| formula | symmetry | case | method | remark | result |
|---|---|---|---|---|---|
| BaScSnWO₅N | Cm, no. 8 | - | ML-PBEsol+U | - | high-frequency dielectric constant 5.80 |
| amorphous titanium scandium oxide (Ti₀.₈₄Sc₀.₁₆O₁.₉₂) | - | - | ML-r2SCAN+rVV10 | a learned potential made the glass | elastic modulus (E) 126 GPa |
| TiN(001) on NaCl(001) (rock salt structure) | - | - | ML-r2SCAN+rVV10 with HSE06 band edges | - | Ec − EF at the interface 1.65 eV |
| CsK2HfTlTe4 | C2/m | (10-1) surface | ML-DFT (r2SCAN) | - | VBM depth below vacuum 4.32 eV |
| potassium sodium copper bromide (KNa₂CuBr₄) | Cmcm, no. 63 | - | ML-r2SCAN+rVV10 | - | estimated band gap Eg 2.64 eV |
| V₂PdSe₆ (2L) | - | - | ML-r2SCAN+rVV10 | this method failed a lab check | work of adhesion 0.378 J m-2 |
| Ca₈Cd₃B₄S₁₇ | P3̄m1, no. 164 | - | ML-hybrid DFT (HSE06) | - | estimated band gap Eg 2.74 eV |
| Mg2AgB2 | R-3m | - | ML-r2SCAN+rVV10 | - | shear modulus 64 GPa |
| amorphous aluminum zinc oxide (Zn/(Al+Zn) = 0.37) | - | - | ML-r2SCAN+rVV10 | a learned potential made the glass | dens. 3.86 g/cm3 |
| intermetallic Ti₄HfCa | P4/mmm, no. 123 | - | ML-DFT (r2SCAN) | - | resistivity ρ at 300 K 83 μΩ cm |
| amorphous aluminum strontium boron oxide (Sr/(Al+Sr+B) = 0.4, B/(Al+Sr+B) = 0.15) | - | - | ML-r2SCAN+rVV10 | a learned potential made the glass | dens. 3.55 g/cm3 |
| rubidium chromium vanadium sulfide (RbCrV₂S₇) | P2/c, no. 13 | at 300 K | ML-r2SCAN+U | - | lattice thermal conductivity without isotope scattering 1.73 W/(m·K) |